Estimated by a model fitted to DFT

Task: estimate the ML-estimated DFT (r2SCAN) result for diffusion of C-site Mo via C vacancies in 3C-silicon carbide (F4̄3m) (+2 charge state).
Answer: migration barrier 5.7 eV